Ti6Zn3Mo2Pd (space group P-421m) by ML-r²SCAN => lowest plasma frequency 1.98 eV